Estimated by a model fitted to DFT

formula & space group & system & method & remark & result \\
\hline
wurtzite AlN & P63mc & nearest-neighbor pair of a missing Al atom and Ga at a N site & surrogate HSE06 & shallow levels aren't counted & -1/-2 ionization level above the VBM 3.98 eV \\
monoclinic HfO2 & P21/c & K atom at an interstitial site beside In substituting for Hf & ML-HSE06 & shallow levels aren't counted & ε(0/-2) above the valence band maximum 5.55 eV \\
wurtzite GaN & - & nearest-neighbour pair of the As_N substitutional defect and a single Se atom replacing N & estimated HSE06 & shallow levels aren't counted & +2/+1 level relative to the VBM 0.29 eV \\